Estimates, from a fitted model

compound | ML-estimated modulus of rigidity [GPa]
SrNi2Sb2 27
CuNi8 80
Mn0.74Ni0.18Li0.0024Mg0.0776Al1.99O4 90
CaGeP2 24
Mg3V2Ga18 38
Nd2BaSc2O7 79
BCo6Si2 100
Ge2CPt 58
In6Sb 10
Mn2CuO5 68
TaCrTe4 21
La9Ge2I3O16 39
TiFeOs (Im-3m) 100
Mg0.96Mn0.04SO4 51
Zr0.8Al0.2 41
Na4AlF7 27
Cd2C0.98N0.02 41
Cs2B8S13 12
Tc3As 100
CdSi3SnTe5 14
H2Se2O5 12
Zn0.74Fe0.18Mg0.08Al1.96B0.03O4 100
Ni7Au 73
KCaF3 28